# ML estimates for possibly hypothetical materials (not calculations)

[ML-DFT-PBEsol] hexagonal Ti2TlC (titanium thallium carbide) in #194: intrinsic resistivity at 300 K = 11 μΩ·cm
[ML-DFT-r2SCAN] orthorhombic Ba-Ni-Au compound BaNiAu4 in #63: intrinsic resistivity at 300 K = 30 μΩ·cm